CdSe(000-1)–Ir interface by ML-r2SCAN meta-GGA → interface energy per unit area 1.57 J/m^2
InAs(001)–Ta2Ni interface by ML-r2SCAN meta-GGA → interface energy per unit area 0.59 J/m^2
Ti5Ge3 on GaP(110) by ML-r2SCAN meta-GGA → interface energy per unit area 0.25 J/m^2
InAs(001)–CuGa2 interface by ML-r2SCAN meta-GGA → interface energy per unit area 0.63 J/m^2
GaN(10-10)–HfSn interface by ML-r2SCAN meta-GGA → interface energy per unit area -0.18 J/m^2
H-terminated diamond(001)–TiNi interface by ML-r2SCAN meta-GGA → interface energy per unit area 2.12 J/m^2
InP(110)–NiGa interface by ML-r2SCAN meta-GGA → interface energy per unit area 0.88 J/m^2
InGaP2(110)–V3Ir interface by ML-r2SCAN meta-GGA → interface energy per unit area 0.97 J/m^2
Ru2Si on β-Ga2O3(100) by ML-r2SCAN meta-GGA → interface energy per unit area 1.75 J/m^2
CdTe(001)–ZrNi3 interface by ML-r2SCAN meta-GGA → interface energy per unit area 0.85 J/m^2
V3Si on 4H-SiC(000-1) by ML-r2SCAN meta-GGA → interface energy per unit area 1.97 J/m^2
NbSi2 on AlSb(110) by ML-r2SCAN meta-GGA → interface energy per unit area 1.51 J/m^2
HfNi2Ga on InGaP2(001) by ML-r2SCAN meta-GGA → interface energy per unit area 0.25 J/m^2
Er2Pt on 4H-SiC(000-1) by ML-r2SCAN meta-GGA → interface energy per unit area 1.28 J/m^2
IrGa on N-terminated diamond(110) by ML-r2SCAN meta-GGA → interface energy per unit area 4.85 J/m^2
Si(001)–ErAs interface by ML-r2SCAN meta-GGA → interface energy per unit area 1.26 J/m^2
In2AsP(001)–MgCu2 interface by ML-r2SCAN meta-GGA → interface energy per unit area 0.37 J/m^2
Zr3Au on InGaP2(001) by ML-r2SCAN meta-GGA → interface energy per unit area -1.07 J/m^2
ZnSe(001)–Nb5Si3 interface by ML-r2SCAN meta-GGA → interface energy per unit area 1.06 J/m^2
Si(001)–Mg2Au interface, with Ga segregated at the interface by ML-r2SCAN meta-GGA → interface energy per unit area 0.81 J/m^2
Si(111)–Sc5Si3 interface, with Te segregated at the interface by ML-r2SCAN meta-GGA → interface energy per unit area 0.55 J/m^2
6H-SiC(0001)–PdBi2 interface by ML-r2SCAN meta-GGA → interface energy per unit area 1.42 J/m^2
Si(110)–MgEr interface, with Zn segregated at the interface by ML-r2SCAN meta-GGA → interface energy per unit area -0.64 J/m^2
AlN(10-10)–PdCu interface by ML-r2SCAN meta-GGA → interface energy per unit area 2.19 J/m^2
F-terminated diamond(110)–Pd2Ga interface by ML-r2SCAN meta-GGA → interface energy per unit area -3.40 J/m^2
TaNi2Ga on AlGaAs2(001) by ML-r2SCAN meta-GGA → interface energy per unit area 1.00 J/m^2
GaAs(110)–Cd interface by ML-r2SCAN meta-GGA → interface energy per unit area 0.61 J/m^2
InAlP2(001)–Zr2Si interface by ML-r2SCAN meta-GGA → interface energy per unit area -0.11 J/m^2
Si(001)–CoSn2 interface, with Te segregated at the interface by ML-r2SCAN meta-GGA → interface energy per unit area 0.64 J/m^2
4H-SiC(0001)–ScAl3 interface by ML-r2SCAN meta-GGA → interface energy per unit area 1.61 J/m^2
GaN(0001)–ScGa2 interface by ML-r2SCAN meta-GGA → interface energy per unit area 0.54 J/m^2
BP(001)–TiC interface by ML-r2SCAN meta-GGA → interface energy per unit area 1.05 J/m^2